Machine-learning estimates, not calculations

zinc-blende SiGe (F-43m), Al on Si's site next to Cd on Si's site, an ordered alloy | ML-estimated HSE06 | Fermi-level-dependent binding energy at the conduction band's bottom -0.57 eV
wurtzite AlN, Cl on N's site next to Ti on Al's site | surrogate HSE06 | binding energy for E_F pinned at the conduction band's bottom 1.07 eV
4H-SiC, Si on C's site next to Zr on C's site | ML-HSE06 (remark: shallow levels aren't counted) | +3/+2 ionization level above the VBM 0.2 eV
wurtzite GaN (P63mc), nearest-neighbor pair of a V_Ga vacancy and substitutional Lu on the Ga sublattice | ML-predicted HSE06 (remark: shallow levels aren't counted) | transition level above valence band (-2/-3) 2.21 eV
monoclinic ZrO2, single C atom replacing O and P occupying one Zr site on neighbouring sites | estimated HSE06 (remark: shallow levels aren't counted) | +5/+3 level, VBM-referenced 2.43 eV
polar orthorhombic HfO2, Ni_i defect adjacent to one O atom in an interstitial position | ML-estimated HSE06 (remark: shallow levels aren't counted) | E(+2/0) − E_VBM 1.91 eV
silicon, C_i-Na_i pair | estimated HSE06 | charge-neutral pair binding energy 1.2 eV
bulk hexagonal BN, Na at an interstitial site paired with Ta substituting for B at nearest-neighbour distance | surrogate HSE06 | pair binding energy for a Fermi level at mid-gap 0.61 eV
θ-Al2O3, Ge_Al-W_Al pair | ML-estimated HSE06 | binding energy for Ge_Al(0) + W_Al(0) → Ge_Al–W_Al(0) 0.63 eV
cubic BAs (F-43m), Hf at a site normally held by B and the N-on-As substitution side by side | surrogate HSE06 | binding energy (positive if they attract) (Fermi level at the valence band's top) 1.05 eV
wurtzite BeO (P63mc), B-on-Be substitution next to the C_O substitutional defect | ML-HSE06 (remark: shallow levels aren't counted) | ε(+5/+4) measured down from the conduction band edge 9.24 eV
CaF2 (Fm-3m), 1NN complex of the C-on-F substitution with O at a site normally held by F | ML-estimated HSE06 (remark: shallow levels aren't counted) | -2/-3 ionization level above the VBM 7.42 eV
beta-Ga2O3 (C2/m), 1NN complex of the S-on-O substitution with a single Cu interstitial | ML-predicted HSE06 (remark: shallow levels aren't counted) | transition level below conduction band (+4/+2) 3.18 eV
rutile GeO2, F_O substitutional defect as a nearest neighbour of the Mn_i defect | ML-estimated HSE06 | binding energy (positive if they attract) (F_O(+1) + Mn_i(0) → F_O–Mn_i(+1)) 0.26 eV
ZB GaAs, complex of Si at an As site and a Ni_i interstitial | estimated HSE06 | pair binding energy for a Fermi level at mid-gap 0.22 eV
β-Si3N4 (P63/m), one H atom in an interstitial position directly beside substitutional Na on the Si site | estimated HSE06 (remark: shallow levels aren't counted) | transition level below conduction band (+1/0) 5.37 eV
zinc-blende GaSb (F-43m), Sn_Ga substitution next to an extra, interstitial Fe atom | estimated HSE06 | binding energy, neutral complex from neutral partners 0.04 eV
C (Fd-3m), nearest-neighbor pair of Mg at a C site and a Bi atom occupying a C site | surrogate HSE06 | neutral-state association energy 6.17 eV
LaAlO3 (R-3c), Cr on interstitial sites in the 0 charge state, rhombohedral | ML-estimated r2SCAN | migration barrier 1.63 eV
Hf0.5Zr0.5O2 in hafnia's polar orthorhombic form, with Hf and Zr in alternate (001) planes, Sb on Zr's site next to a vacancy of Zr | ML-HSE06 | binding energy with pair and constituents neutral 3.17 eV
cubic AlAs, Mo on the Al site paired with a Ti_Al substitution | ML-estimated HSE06 (remark: shallow levels aren't counted) | +2/+1 level below the conduction band minimum 1.45 eV
MgO (Fm-3m), complex of Se in place of one O atom and interstitial C | ML-HSE06 | complex binding energy, Se_O(0) + C_i(-1) → Se_O–C_i(-1) 0.34 eV